The numbers that follow are not calculations or measurements: all are machine-learned estimates of what the specified method would give. Some random noise has been added.

Within surrogate DFT-r2SCAN, the relaxed work of separation for Tl (0001) on OsB2 (110) with O at a coverage of 1.25 ML where the two meet (remark: not checked against measurements) comes to about 0.9 J m⁻².
In the case of a film of Ag (001) on Ta-terminated ε-TaN-structured TaN (0001) with P at a dose of 1.4e15 cm^-2 at the interface (remark: this method has passed no lab check, and failed one on pairs that react), the relaxed work of separation (cost per unit area of detaching the film, with the impurity on the more favourable face) from surrogate r2SCAN+rVV10 is 1.36 J m⁻².
The surrogate DFT-r2SCAN value of the work of separation after relaxation for the Nb (110)/Nb2O5 (111) junction incorporating H impurities at 1.3e15 cm⁻² (remark: not checked against measurements) is 0.7 J m⁻².
The short answer is that the surrogate DFT-r2SCAN work of separation (relaxed, with the impurity staying on whichever surface gives the lower energy) for K (110) bonded to MgO (110) with an amount of B equivalent to 2.67 ML in between (remark: not checked against measurements) is 1.29 J m⁻².
System: Ru (0001) in contact with baddeleyite-structured HfO2 (001) across an interface containing Zr at 5.1 atoms per nm² (remark: this method failed a lab check: a work of adhesion's change between two substrates); functional: surrogate r2SCAN+rVV10; relaxed separation energy per unit area: 2.46 J m⁻².
The surrogate r2SCAN+rVV10 number for the work of separation (relaxed separated slabs minus the joined interface, per unit area, with the impurity on its preferred side) of the Ag (001)/SnO2 (110) interface after the addition of an amount of O equivalent to 1/3 ML (remark: this method failed a lab check: a work of adhesion's change between two substrates) is 1.61 J m⁻².
Note that the surrogate DFT-r2SCAN work of separation (relaxed separated slabs minus the joined interface, per unit area, with the impurity on its preferred side) for In (101) on Sr-terminated SrMoO3 (001) with 0.38 ML of N between them (remark: not checked against measurements) is 0.97 J m⁻².
What does surrogate DFT-r2SCAN give for the relaxed separation work of the Au (111)/B-terminated ReB2 (0001) interface after the addition of 3.9 atoms/nm² of Cl (remark: not checked against measurements)? 0.1 J m⁻².
